Values estimated by a neural network (not calculations)

| crystal | method | estimated energy gap of Si<sub>0.0625</sub>Ge<sub>0.90625</sub>Sn<sub>0.03125</sub> [eV] |
|---|---|---|
| Si<sub>0.25</sub>Ge<sub>0.75</sub>/Si<sub>0.0625</sub>Ge<sub>0.90625</sub>Sn<sub>0.03125</sub> heterojunction on Si<sub>0.875</sub>Ge<sub>0.125</sub>(001) | ML-HSE06 with spin–orbit coupling | 0.465 |